Task: estimate the ML-r2SCAN result for a neutral oxygen monovacancy (v_O) in triclinic W3V2O14 (P1, triclinic) (μ_O at the O-rich limit).
Answer: defect formation energy 1.86 eV

Q: What does ML-r2SCAN give for a neutral silver monovacancy (V_Ag) in monoclinic Ag2Tl2Hf3Se4S4 (C2/m, monoclinic) (μ_Ag at the Ag-rich limit)?
A: The defect formation energy is 0.60 eV.

Task: estimate the ML-HSE06+D3 result for a neutral sulfur monovacancy (V_S) in orthorhombic magnesium sulfide (Cmcm, orthorhombic) (μ_S at the S-rich limit).
Answer: defect formation energy 4.47 eV

Task: estimate the ML-r2SCAN+rVV10 result for a neutral As vacancy in ZnAs2 (I4122) (As-rich).
Answer: defect formation energy 2.03 eV